Surrogate-model predictions

- film of ScAs(100) on Ti(10$\bar{1}$0): ML-estimated r2SCAN+rVV10 work of separation 2.56 J/m²
- film of PdSi(101) on BPO$_{4}$(100): ML-estimated r2SCAN+rVV10 (remark: this method failed a lab check: work of separation) work of separation 0.4 J/m²
- Fm-3m Au(111) on Pm-3m ScPt(111): ML-estimated r2SCAN+rVV10 work of separation 3.19 J/m²
- film of Ti$_{3}$AlN(111) on NbGe$_{2}$(0001): ML-estimated r2SCAN+rVV10 work of separation 4.33 J/m²
- film of Rh(110) on K$_{3}$AuO(110): ML-estimated r2SCAN+rVV10 (remark: this method failed a lab check: work of separation) work of separation 1.47 J/m²
- film of CuS$_{2}$(110) on Co$_{2}$FeAl(110): ML-estimated r2SCAN+rVV10 work of separation 2.78 J/m²
- film of SrTl(110) on HfN(100): ML-estimated r2SCAN+rVV10 work of separation 1.26 J/m²
- Mo$_{2}$N(001) (anti-anatase type) covered by Zn(0001): ML-estimated r2SCAN+rVV10 (remark: this method has passed no lab check, and failed one on pairs that react) work of separation 2.27 J/m²
- film of LiO(10$\bar{1}$2) on hexagonal MoTe$_{2}$(0001): ML-estimated r2SCAN+rVV10 work of separation 0.38 J/m²
- Pm-3n Mo3Si(100) on Im-3m K(100): ML-estimated r2SCAN+rVV10 work of separation 1.1 J/m²
- Pnma Co2Si(100) on I4/mcm Ta2Ni(110): ML-estimated r2SCAN+rVV10 work of separation 5.96 J/m²
- Pm-3m HoMg(100) on F-43m AlP(100): ML-estimated r2SCAN+rVV10 (remark: this method failed a lab check: work of separation) work of separation 3.16 J/m²
- film of CaZrO$_{3}$(001) on RuIn$_{3}$(101): ML-estimated r2SCAN+rVV10 work of separation 1 J/m²
- film of TaRu(101) on LiNbO$_{2}$(0001): ML-estimated r2SCAN+rVV10 (remark: this method failed a lab check: work of separation) work of separation 0.96 J/m²
- film of AlSb(110) on Sr$_{2}$NI(10$\bar{1}$4): ML-estimated r2SCAN+rVV10 work of separation 0.68 J/m²
- film of Mo$_{2}$B(101) on TaO$_{2}$(101): ML-estimated r2SCAN+rVV10 work of separation 3.31 J/m²